Estimates for ideal, clean interfaces

I4/mmm Cs₂HgO₂(101) covered by Pnnm PtGe₂(110); surrogate r2SCAN+rVV10 (remark: this method failed a lab check: work of separation); W_sep: 0.3 J m-2
P-3m1 CaO2H2(0001) on I41/amd YPO4(100); surrogate r2SCAN+rVV10; W_sep: 0.5 J m-2
C2/c BiVO₄(110) covered by Fm3̄m NiSi₂(111); surrogate r2SCAN+rVV10 (remark: this method failed a lab check: work of separation); W_sep: 1.4 J m-2
P4/mcc NbTe₄(111) covered by Fd3̄m YPt₂(111); surrogate r2SCAN+rVV10; W_sep: 2.5 J m-2
R3̄ Ba₂BiSbO₆(112̄0) covered by Im3̄m V(100); surrogate r2SCAN+rVV10 (remark: this method failed a lab check: work of separation); W_sep: 3.5 J m-2
P4₂/mnm SnO₂(101) covered by P6̄m2 NbN(101̄2); surrogate r2SCAN+rVV10 (remark: this method failed a lab check: work of separation); W_sep: 4.8 J m-2
Fm3̄m Rb₂Te(111) covered by Fm3̄m Pd(111); surrogate r2SCAN+rVV10 (remark: this method failed a lab check: work of separation); W_sep: 1 J m-2
Cmcm YGe(111) on Fm-3m Rh2P(111); surrogate r2SCAN+rVV10; W_sep: 2.5 J m-2
Fd3̄m LaPt₂(100) covered by Fd3̄m LaRu₂(100); surrogate r2SCAN+rVV10; W_sep: 3.7 J m-2
Pnma BaCu₂S₂(001) covered by Imma BaAg₂(011); surrogate r2SCAN+rVV10 (remark: this method failed a lab check: work of separation); W_sep: 1.5 J m-2
P6̄m2 WC(101̄0) covered by Pmmn Ag₃Sn(100); surrogate r2SCAN+rVV10; W_sep: 2 J m-2
Pnma CaTiO₃(001) covered by P6₃/mmc BaNiO₃(101̄0); surrogate r2SCAN+rVV10; W_sep: 0.7 J m-2
Fm-3m YSb(100) on Fm-3m CaS(100); surrogate r2SCAN+rVV10 (remark: this method failed a lab check: work of separation); W_sep: 0.4 J m-2
P6/mmm NbAu₂(101̄1) covered by P4/nmm TaMoN(001); surrogate r2SCAN+rVV10; W_sep: 2.1 J m-2
I4̄2d ZnSnAs₂(110) covered by Fm3̄m SrCl₂(110); surrogate r2SCAN+rVV10; W_sep: 0.3 J m-2
Pbam Bi₂Al₄O₉(100) covered by P3₁21 GaPO₄(101̄2); surrogate r2SCAN+rVV10; W_sep: 0.6 J m-2